At the ML-DFT (r2SCAN) level, TaV2Mo3 in P4/mmm shows a cohesive energy (E_coh) of 5.8 eV/atom.

According to ML-DFT (r2SCAN), PdIr2Mg3Y3 in P-62m has a ρ × λ (worst axis) of 26 ×10⁻¹⁶ Ω m².

At the ML-r2SCAN+rVV10 with HSE06 band edges level, a film of cubic PrH2 (111) on Sr3BN3 (110) [P4/mmm] (remark: this method failed a lab check; 4f levels left out) shows a p-type SBH of 1.3 eV.

According to ML-DFT (r2SCAN), Sc8As3PS4 in R-3m has a minimum unscreened ħω_p over polarizations of 4.5 eV.

At the ML-r2SCAN+rVV10 level, Pt2Sn3Li2Cl12 in Cmmm shows a mass density of 4.1 g/cm³.

According to ML-DFT (r2SCAN), SnGeSiO6 in P312 has a polaron binding energy E_pol (electron) of 112 meV.

At the ML-DFT (r2SCAN) level, PdNi5Cu6Al2 in P-1 shows a spectral reflectance R(λ) at 650 nm of 63 %.

According to ML-DFT (r2SCAN), LuThSe2 in R-3m has a spectral reflectance R(λ) at 550 nm of 56 %.